Surrogate-model predictions

HfO2 (space group Pca21), W on Hf's site next to a vacancy of Hf
functional: ML-predicted DFT-HSE06
remark: shallow levels aren't counted
(−5/−8) transition level below the conduction band: 0.46 eV

tetragonal GeO2, defect pair of an oxygen-site vacancy and a tin-for-germanium substitution (V_O–Sn_Ge)
functional: estimated DFT-HSE06
pair binding energy (neutral defects, > 0 is attractive): 0.87 eV

ZnTe, diffusion of interstitial platinum, q=+2
functional: ML-estimated DFT-r2SCAN
migration barrier: 0.94 eV

Si, defect pair of a vanadium interstitial and a substitutional aluminum impurity
functional: ML-predicted DFT-HSE06
pair binding energy (Fermi level in the middle of the gap, > 0 is attractive): 1.03 eV

tetragonal ZrSiO4 (space group I41/amd), defect pair of a nickel interstitial and an aluminum-for-zirconium substitution (Ni_i–Al_Zr)
functional: ML-estimated DFT-HSE06
pair binding energy (Al_Zr′ + Ni_i^× -> (Al_Zr-Ni_i)′, > 0 is attractive): 0.54 eV

MgO, defect pair of a chromium interstitial and a zirconium-for-magnesium substitution (Cr_i–Zr_Mg)
functional: ML-predicted DFT-HSE06
remark: shallow levels aren't counted
(+4/+3) transition level below the conduction band: 4.29 eV

zinc-blende GaAs (space group F-43m), Zr on Ga's site next to interstitial Co
functional: surrogate DFT-HSE06
pair binding energy (Zr_Ga^• + Co_i^• + 2 e⁻ -> (Zr_Ga-Co_i)^×, > 0 is attractive): 0.04 eV

rutile TiO2, diffusion of interstitial phosphorus, q=+3
functional: ML-estimated DFT-HSE06
migration barrier: 1.28 eV

zinc-blende BN, defect pair of a scandium-for-boron substitution and a niobium-for-boron substitution (Sc_B–Nb_B)
functional: ML-predicted DFT-HSE06
pair binding energy (Nb_B^•• + Sc_B^× -> (Nb_B-Sc_B)^••, > 0 is attractive): 0.34 eV

4H-SiC (space group P63mc), interstitial Cl next to interstitial Cr
functional: ML-estimated DFT-HSE06
pair binding energy (Cl_i′ + Cr_i^• -> (Cl_i-Cr_i)^×, > 0 is attractive): 1.38 eV

θ-Al2O3, defect pair of a chlorine interstitial and a nitrogen-for-oxygen substitution (Cl_i–N_O)
functional: ML-predicted DFT-HSE06
remark: shallow levels aren't counted
(0/−1) acceptor level above the valence band: 3.77 eV

bixbyite In2O3 (space group Ia-3), Ca on In's site next to interstitial H
functional: ML-estimated DFT-HSE06
pair binding energy (neutral defects, > 0 is attractive): 2.73 eV

Ag (space group Fm-3m), Mo migration by the vacancy mechanism, fcc, on Ag's site, paired with a vacancy of Ag
functional: surrogate DFT-r2SCAN
migration barrier: 0.71 eV

CdTe, defect pair of a cadmium-site vacancy and a tin-for-cadmium substitution (V_Cd–Sn_Cd)
functional: ML-DFT-HSE06
pair binding energy (Sn_Cd^•• + V_Cd′′ -> (Sn_Cd-V_Cd)^×, > 0 is attractive): 1.2 eV

HfZrO4 (space group Pc), La on Zr's site next to W on Zr's site, an ordered alloy
functional: ML-DFT-HSE06
remark: shallow levels aren't counted
(−4/−5) transition level above the valence band: 5.47 eV

monoclinic ZrO2 (space group P21/c), defect pair of a zinc-for-zirconium substitution and a tantalum-for-zirconium substitution (Zn_Zr–Ta_Zr)
functional: ML-predicted DFT-HSE06
pair binding energy (Ta_Zr^• + Zn_Zr′ -> (Ta_Zr-Zn_Zr)^×, > 0 is attractive): 0.39 eV